Machine-learning estimates, not calculations

Formula  Symmetry  System  Method  Remark  (0/−) CTL above the VBM [eV]
HfO2  Pca21  C on O's site next to In on Hf's site  ML-estimated HSE06  shallow levels aren't counted  3.32